Property summary for Tm0.94Y0.06VO4: ML-estimated band gap, 3.78 eV.
Property summary for Cu2PdS4: ML-estimated band gap, 0.44 eV.
Property summary for Ag2HgGeSe4: ML-estimated band gap, 1.25 eV.
Property summary for NbAgTe2S7: ML-estimated band gap, 1.74 eV.
Property summary for K4Sb2O5: ML-estimated band gap, 2.60 eV.
Property summary for Cu0.495Ag0.005GePb1.75S4: ML-estimated band gap, 1.35 eV.
Property summary for CsPbBr0.39Cl2.61: ML-estimated band gap, 2.76 eV.
Property summary for CuCr2AgSe4: ML-estimated band gap, 0.55 eV.
Property summary for Ni2SO: ML-estimated band gap, 0.28 eV.
Property summary for As2In0.09Zn2.91: ML-estimated band gap, 1.01 eV.
Property summary for Ge2YCs5S6: ML-estimated band gap, 2.68 eV.
Property summary for ZnCdGe2Sb4: ML-estimated band gap, 0.29 eV.